Q: What does ML-hybrid DFT (HSE06) give for chlorine on the oxygen site (ClO) in Ca1 In2 O4 (Pnma) (remark: further charges may be stable)?
A: The (+1/0) charge transition level above the VBM is 3.6 eV.